According to ML-r2SCAN, Mo2Pt [No. 12] has a plasma frequency of 4.79 eV.

At the ML-r2SCAN level, Ba3Ag2Zn4 [No. 12] shows a plasma frequency of 3.60 eV.

According to ML-r2SCAN, Ba2TaMnO5 [No. 36] has a plasma frequency of 1.14 eV.

At the ML-r2SCAN level, Sc2Ir12Si7 [P-6] shows a plasma frequency of 1.69 eV.

According to ML-r2SCAN, Y7Ti5Mn7Nb2Si14Ir7 [R3m] has a plasma frequency of 1.25 eV.

According to ML-r2SCAN, La16Ir6RuRh3 [C2/m] has a plasma frequency of 2.24 eV.

According to ML-r2SCAN, Nb2Pd9Sb [No. 123] has a plasma frequency of 2.69 eV.

According to ML-r2SCAN, ZrTi5MnCu3Rh2 [No. 217] has a plasma frequency of 2.50 eV.

At the ML-r2SCAN level, YNbCo4B4 [No. 123] shows a plasma frequency of 4.08 eV.

According to ML-r2SCAN, Sr3Cr6In2 [Im-3m] has a plasma frequency of 1.99 eV.

At the ML-r2SCAN level, Sr2Mg4Sn3Sb3 [No. 99] shows a plasma frequency of 4.11 eV.

According to ML-r2SCAN, La2Ag4Al3Sn [No. 115] has a plasma frequency of 4.46 eV.

At the ML-r2SCAN level, NbCuNi8Ir3Rh [No. 123] shows a plasma frequency of 3.96 eV.

At the ML-r2SCAN+rVV10 level, La4CoCu3 [No. 6] shows a plasma frequency of 2.36 eV.

At the ML-r2SCAN level, MgFe5CoP13 [No. 166] shows a plasma frequency of 1.80 eV.

According to ML-r2SCAN, In15Sb16 [No. 8] has a plasma frequency of 1.67 eV.

According to ML-r2SCAN, ZrBiOs3Pd3 [No. 6] has a plasma frequency of 3.35 eV.

At the ML-r2SCAN level, La3Ir2(GeN)2N [No. 139] shows a plasma frequency of 3.20 eV.

According to ML-r2SCAN, Ag6ZnGa5 [No. 12] has a plasma frequency of 7.75 eV.

According to ML-r2SCAN, Ru5AlGe4 [No. 123] has a plasma frequency of 5.66 eV.

At the ML-r2SCAN level, La3GaSi3Rh2 [P-31m] shows a plasma frequency of 3.11 eV.

According to ML-r2SCAN, Pd5Pt6Ga [Immm] has a plasma frequency of 4.50 eV.

According to ML-r2SCAN, Sc11Au4Ga9 [No. 65] has a plasma frequency of 2.73 eV.

At the ML-r2SCAN level, Ca2ScIr2 [No. 139] shows a plasma frequency of 3.60 eV.

According to ML-r2SCAN, Ti9InGa2 [No. 123] has a plasma frequency of 2.51 eV.

According to ML-r2SCAN, SrCrFeP2 [Pmma] has a plasma frequency of 1.57 eV.

At the ML-r2SCAN level, Sc12Co5In [No. 71] shows a plasma frequency of 1.38 eV.

At the ML-r2SCAN level, Sr12Ca2La [No. 166] shows a plasma frequency of 1.52 eV.

According to ML-r2SCAN, Nb6WCr [No. 65] has a plasma frequency of 5.67 eV.

At the ML-r2SCAN level, CaLaAgGa [F-43m] shows a plasma frequency of 4.13 eV.

According to ML-r2SCAN, Y10Al3Cu2NiSn [No. 160] has a plasma frequency of 1.48 eV.

According to ML-r2SCAN, Y2ScPt3Si4 [No. 83] has a plasma frequency of 3.56 eV.